# Surrogate-model predictions (not simulated directly)

At the ML-r2SCAN level, the (010) facet of Mo2TiHfO10 in Pc, monoclinic shows an ionisation energy of 8.30 eV.

According to ML-PBEsol+U, on the structure from r²SCAN+U, VO2 in P21/c, monoclinic has an ion-clamped dielectric constant of 11.0.

According to ML-HSE06, CdGa4Sb4Te in Cm has an E_f of -0.26 eV atom⁻¹.

At the ML-r²SCAN+rVV10 level, YBiBr6 in P21/c, monoclinic shows an incompressibility of 13.2 GPa.